Formula & Symmetry & Functional & Estimated band gap [eV] \\
\hline
Ca6 Ra3 Se7 Te2 & No. 162 & ML-DD-r2SCANH with spin-orbit coupling & 2.87 \\